formula  functional  remark  ideal work of separation [J/m^2]
Ru(0001)/Ti-terminated Ti₂AlN(0001) interface  ML-r2SCAN+rVV10  this method failed a lab check  6.09